Estimates, from a fitted model

# ML-estimated band-gap energy [eV]; ML-estimated bulk modulus [GPa]; ML-estimated heat conductivity [W/(cm K)]; ML-estimated hardness [gigapascals]; ML-estimated melting point [K]
Ba2ZnCd7Te2Se12 | 1.72 37 0.00485 1.73 1200
Na2TiGe3O9 (space group P63/m, no. 176) | 3.82 80 0.0257 5.8 1300
Zn0.34Cd0.66Se | 1.97 56 0.0326 1.07 1400
Rb0.2Cs4.8AsP4S12 | 2.65 12 0.0066 0.94 780
Tb4S4O3 (space group C2/m, no. 12) | 2.41 90 0.0329 5.3 1900
Cu0.75Na0.25Be2GaTe4 | 1.62 50 0.0420 3.14 1300
Tb3Sc2Ga2.55In0.45O12 (space group Ia-3d, no. 230) | 4.74 160 0.0390 12.3 2200
NaMg2V3S10 | 1.17 38 0.0129 2.68 1100